Values estimated by a neural network for materials that may not exist:

Compound & Symmetry & Theory & Energy of the next conduction band above the lowest one [eV] \\
\hline
InH$_5$Br$_2$N$_6$F$_4$ & P2$_1$/c, monoclinic & ML-r²SCAN & 0.03 \\
KRa$_{12}$Sb$_3$As$_6$ & Pnma, orthorhombic & ML-r2SCAN+rVV10 & 0.00 \\
TlGa$_3$(BO$_3$)$_4$ & P2$_1$/c, monoclinic & ML-r2SCAN+rVV10 & 0.97 \\
RaCaMg$_2$Sb$_2$I$_2$ & P$\bar{1}$, triclinic & ML-r2SCAN+rVV10 & 0.28 \\
Tl(SeH)Se & Pna2$_1$, orthorhombic & ML-r²SCAN & 0.47 \\
C$_{11}$H$_9$Bi$_5$OS & Cm, monoclinic & ML-r2SCAN+rVV10 & 0.39 \\
Ho$_7$C$_2$NI$_{12}$ & P$\bar{1}$, triclinic & ML-r2SCAN+rVV10 & 0.16 \\
Tl4SnGe2Se5S3 & P21/m & ML-r2SCAN+rVV10 & 0.33 \\
CaZn$_4$Se$_5$ & P3m1, trigonal & ML-r²SCAN & 0.55 \\
C$_9$H$_{10}$NO$_9$Ru & P$\bar{1}$, triclinic & ML-r2SCAN+rVV10 & 0.16 \\
CsK(ClO4)2 & P21/m & ML-r²SCAN & 0.83 \\
Lu$_4$(W$_4$O$_{10}$)(SO$_4$)$_4$ & P$\bar{1}$, triclinic & ML-r²SCAN & 0.09 \\